Surrogate-model predictions

estimated r2SCAN+rVV10 predicts that the Pd(100) [Fm-3m]/BaZnO2(01-12) [P3_121] interface (remark: this method failed a lab check: work of separation) has a work of separation W_sep of 1.5 J m⁻². estimated r2SCAN+rVV10 predicts that Pt(111) on LaOBr(001) (remark: this method failed a lab check: a work of adhesion's change between two substrates) has a work of separation W_sep of 0.6 J m⁻². estimated r2SCAN+rVV10 gives TiAl(101) on Mo-terminated Mo3Si(110) (remark: this method has passed no lab check, and failed one on pairs that react) a work of separation W_sep of 4.2 J m⁻². estimated r2SCAN+rVV10 predicts that the TbZn(100) [Pm-3m]/Sc2S3(001) [Fddd] interface (remark: this method failed a lab check: work of separation) has a work of separation W_sep of 2.1 J m⁻². estimated r2SCAN+rVV10 gives the MoO2(10-1) [P2_1/c]/YPt3(111) [Pm-3m] interface a work of separation W_sep of 1.9 J m⁻². estimated r2SCAN+rVV10 predicts that Pd(001) on N-ended TaN(10−12) (tungsten carbide structure) (remark: this method has passed no lab check, and failed one on pairs that react) has a work of separation W_sep of 2.4 J m⁻². estimated r2SCAN+rVV10 gives P4/mmm CoPt(100) on C2/m CuAl(11-2) a work of separation W_sep of 4 J m⁻². estimated r2SCAN+rVV10 gives P63/mmc Ru(0001) on Cmc21 Si2N2O(110) (remark: this method failed a lab check: work of separation) a work of separation W_sep of 2.4 J m⁻². estimated r2SCAN+rVV10 gives the NbP(103) [I4_1md]/GaF3(01-12) [R-3c] interface (remark: this method failed a lab check: work of separation) a work of separation W_sep of 0.6 J m⁻². estimated r2SCAN+rVV10 gives the Ti2GaC(0001) [P6_3/mmc]/MgBe2N2(0001) [P-3m1] interface (remark: this method failed a lab check: work of separation) a work of separation W_sep of 3.4 J m⁻². estimated r2SCAN+rVV10 predicts that the NaMgF3(001) [Pnma]/MoS2(0001) [R3m] interface has a work of separation W_sep of 0.2 J m⁻². estimated r2SCAN+rVV10 predicts that the RuO2(101) [P4_2/mnm]/Cu2GeTe3(010) [Imm2] interface has a work of separation W_sep of 0.7 J m⁻². estimated r2SCAN+rVV10 predicts that the PaAs2(001) [P4/nmm]/TaSi2(10-10) [P6_422] interface has a work of separation W_sep of 2 J m⁻². estimated r2SCAN+rVV10 predicts that P42/mnm MoO2(001) on Pnma NiSi(001) has a work of separation W_sep of 2.5 J m⁻². estimated r2SCAN+rVV10 gives the BaPd(111) [Cmcm]/InTe(111) [Fm-3m] interface a work of separation W_sep of 1.3 J m⁻². estimated r2SCAN+rVV10 predicts that Ga(010) on PtCoO2(01−12) (delafossite structure) (remark: this method has passed no lab check, and failed one on pairs that react) has a work of separation W_sep of 2.3 J m⁻². estimated r2SCAN+rVV10 gives F-43m GaSb(110) on Imma SiB3(010) a work of separation W_sep of 1.8 J m⁻². estimated r2SCAN+rVV10 predicts that P63/mmc CuS(0001) on Fm-3m Ir(110) has a work of separation W_sep of 2.9 J m⁻². estimated r2SCAN+rVV10 gives the Pt2Si(101) [I4/mmm]/Cs2Se3(110) [Cmc2_1] interface (remark: this method failed a lab check: work of separation) a work of separation W_sep of 0.9 J m⁻². estimated r2SCAN+rVV10 predicts that P-3m1 BaMg2As2(0001) on P63/m Si3N4(0001) has a work of separation W_sep of 2.5 J m⁻². estimated r2SCAN+rVV10 gives the Co(0001) [P6_3/mmc]/KErTe2(10-14) [R-3m] interface (remark: this method failed a lab check: work of separation) a work of separation W_sep of 1.4 J m⁻². estimated r2SCAN+rVV10 gives Mg(0001) on anatase-structured TiO2(101) (remark: this method failed a lab check: a work of adhesion's change between two substrates) a work of separation W_sep of 1.1 J m⁻². estimated r2SCAN+rVV10 predicts that the BaPd(111) [Cmcm]/Ba3SiO5(112) [I4/mcm] interface (remark: this method failed a lab check: work of separation) has a work of separation W_sep of 1 J m⁻². estimated r2SCAN+rVV10 gives the FePt(101) [P4/mmm]/AlInN2(110) [Pmc2_1] [wurtzite (10-10)] interface (remark: this method failed a lab check: work of separation) a work of separation W_sep of 1.7 J m⁻².